{"compound": "monoclinic C₆H₁₂N₂O₆V₂Zn₂ (010) surface", "space_group": "P2₁/c", "method": "ML-r2SCAN+rVV10", "estimated energy gap at the surface [eV]": 3.2}
{"compound": "hexagonal Na₆AlAs₃ (21-31) surface", "space_group": "P6₃/m", "method": "ML-r2SCAN+rVV10", "estimated energy gap at the surface [eV]": 1.0}
{"compound": "HgMoO4P", "space_group": "P4/nmm", "system": "(100) surface", "method": "ML-r2SCAN+U", "estimated energy gap at the surface [eV]": 1.2}
{"compound": "RuMo2Se4", "space_group": "P-1", "system": "(001) surface", "method": "ML-r2SCAN", "estimated energy gap at the surface [eV]": 0.5}